amorphous La73Sb27 oxide by ML-DFT (r2SCAN) (remark: a learned potential made the glass) -> static k value 21.7